# Surrogate-model predictions for possibly hypothetical materials

When K<sub>3</sub>Cu<sub>2</sub>PaO<sub>6</sub> in No. 12 is calculated with ML-r²SCAN+U, the distance to the next conduction band of its spin is 0.05 eV.